formula  symmetry  method  resistivity ρ at 300 K [μΩ·cm]
Y2La2In  P4/mbm, tetragonal  ML-r2SCAN meta-GGA  142
MgIr4Pd7  R-3m  ML-r2SCAN meta-GGA  20.8
Ti6Ir2In  C2/m, monoclinic  ML-GGA-PBEsol  78
HfPd6Cu5  Cmmm  ML-PBEsol + SOC  7.2
ThNiAuSi2  I-4m2, tetragonal  ML-r2SCAN meta-GGA  19.4
Ca2CuIn  Fmmm, orthorhombic  ML-r2SCAN meta-GGA  29.6
Ti2MnNb4Si2Mo3  Fm-3m, cubic  ML-r2SCAN meta-GGA  59
YPt2ZnGa  I-4m2  ML-r2SCAN meta-GGA  18.6